Estimated by a model fitted to DFT

{"compound": "cubic TaC (100)/cubic LuRh2 (100)", "method": "ML-predicted r2SCAN+rVV10", "work of separation [J/m2]": 3.3}
{"compound": "hexagonal Re (10-10)/orthorhombic SiS2 (010)", "method": "ML-predicted r2SCAN+rVV10", "remark": "this method failed a lab check: work of separation", "work of separation [J/m2]": 2.01}
{"compound": "cubic CdF2 (110)/rhombohedral LiTaO3 (11-20)", "method": "ML-predicted r2SCAN+rVV10", "work of separation [J/m2]": 1.57}
{"compound": "R-3m MoB2(01-12) on Fm-3m LaS(100)", "method": "ML-predicted r2SCAN+rVV10", "work of separation [J/m2]": 2}
{"compound": "orthorhombic Hf3AlN (010)/cubic LaZn (110)", "method": "ML-predicted r2SCAN+rVV10", "work of separation [J/m2]": 2.82}
{"compound": "monoclinic Nb2Se3 (10-1)/cubic BaSnO3 (110)", "method": "ML-predicted r2SCAN+rVV10", "remark": "this method failed a lab check: work of separation", "work of separation [J/m2]": 0.87}
{"compound": "B27-TiB (101)/rhombohedral KLuS2 (10-11)", "method": "ML-predicted r2SCAN+rVV10", "remark": "this method failed a lab check: work of separation", "work of separation [J/m2]": 1.53}
{"compound": "P63/mmc Er(10-11) on P42/nmc ZrO2(101)", "method": "ML-predicted r2SCAN+rVV10", "remark": "this method failed a lab check: work of separation", "work of separation [J/m2]": 2.34}
{"compound": "Fm-3m NaF(100) on P21/c La2SiO5(100)", "method": "ML-predicted r2SCAN+rVV10", "work of separation [J/m2]": 0.77}
{"compound": "Cmcm ZrSi2(010) on Fm-3m Th(100)", "method": "ML-predicted r2SCAN+rVV10", "work of separation [J/m2]": 3.6}
{"compound": "hexagonal InGaO3 (0001)/rhombohedral KLaO2 (0001)", "method": "ML-predicted r2SCAN+rVV10", "work of separation [J/m2]": 1.04}
{"compound": "NaCl-type HoS (100)/thortveitite-type Lu2Si2O7 (110)", "method": "ML-predicted r2SCAN+rVV10", "remark": "this method failed a lab check: work of separation", "work of separation [J/m2]": 1.16}